Surrogate-model predictions

4H-carborundum (P63mc, hexagonal), N_i–S_Si | ML-DFT-HSE06 | pair binding energy (isolated defects minus complex) for Fermi level at the conduction band minimum 1.49 eV